Machine-learning estimates, not calculations

According to ML-estimated r2SCAN+rVV10, Fm-3m Co2FeAl(111) on P-3m1 PtTe2(0001) has a work per unit area to separate the interface into two free surfaces of 2.6 J/m^2. According to ML-estimated r2SCAN+rVV10, Fm-3m ZrC(100) on Pm-3m TbMg(110) has a work per unit area to separate the interface into two free surfaces of 2.1 J/m^2.